Surrogate-model predictions for real and hypothetical materials (not simulated directly):

At the ML-HSE level, Sr2LuCu2ScO8 (I4/mcm) shows a predicted band gap of 1.7 eV. According to ML-HSE, tetragonal LaFr3F6 (I4/m, #87) has a predicted band gap of 7.1 eV. According to ML-HSE, trigonal Sn6Sr3Ge2Si (P-3m1, #164) has a predicted band gap of 0.0 eV. At the ML-HSE level, monoclinic Na2K2P2S6 (C2/m, #12) shows a predicted band gap of 3.7 eV. According to ML-HSE, hexagonal SnBeCa2F2 (P6_3/mmc, #194) has a predicted band gap of 0.9 eV. At the ML-HSE level, monoclinic La4SiAs2S (P2/m, #10) shows a predicted band gap of 0.0 eV. At the ML-QSGW level, Dy3InS6 (Pnnm) (remark: 4f levels left out) shows a predicted band gap of 2.5 eV. At the ML-HSE level, monoclinic La4P2TeSe (P2/m, #10) shows a predicted band gap of 0.0 eV. According to ML-HSE, triclinic TaLi8O6 (P-1, #2) has a predicted band gap of 1.6 eV. At the ML-HSE level, monoclinic ZnY2S4 (P2_1/m, #11) shows a predicted band gap of 2.0 eV. At the ML-HSE level, monoclinic In4Si4C7 (P2_1/c, #14) shows a predicted band gap of 1.7 eV. According to ML-HSE, MgV2O6 (Amm2) has a predicted band gap of 3.9 eV. According to ML-HSE, tetragonal Cu3Ba2As4O15 (P4_2/mnm, #136) has a predicted band gap of 3.8 eV. At the ML-HSE level, monoclinic UY2Rb2Se6 (C2/m, #12) shows a predicted band gap of 2.5 eV. At the ML-QSGW level, orthorhombic Zn3Hg2TeSe4 (Imm2, #44) shows a predicted band gap of 1.2 eV. According to ML-DD-r²SCANH with spin-orbit coupling, tetragonal SnBeCaSe2S2 (P-42m, #111) has a predicted band gap of 2.7 eV. At the ML-HSE level, orthorhombic PdTa2TeSe4 (Cmcm, #63) shows a predicted band gap of 0.0 eV. At the ML-HSE level, triclinic Nb22Ba4P2O41 (P-1, #2) shows a predicted band gap of 0.7 eV. At the ML-HSE level, orthorhombic Ir2RuNi2 (Immm, #71) shows a predicted band gap of 0.0 eV. At the ML-HSE level, RbNa2KSc4O8 (R3m) shows a predicted band gap of 5.1 eV. According to ML-HSE, hexagonal Ag2K13P5 (P6_3/mmc, #194) has a predicted band gap of 1.1 eV. According to ML-HSE, Ba2In2Te3 (R-3m) has a predicted band gap of 1.2 eV. At the ML-HSE level, cubic ZnTl6GeS8 (F-43m, #216) shows a predicted band gap of 1.4 eV. At the ML model of an optimally tuned hybrid with spin-orbit coupling level, hexagonal Cr8ZnCd3S16 (P6_3mc, #186) shows a predicted band gap of 2.1 eV.